Crystal  Symmetry  Method  Estimated band gap [eV]
B16H14Br6O  I4/m  ML-r2SCAN+rVV10  4.35